Compound, Space group, Theory, Formation energy [eV atom⁻¹]
CeS2I2, P62, ML-r2SCAN+rVV10, -1.29
Ti8CrGa3Si8, P4/mbm, ML-r2SCAN, -0.62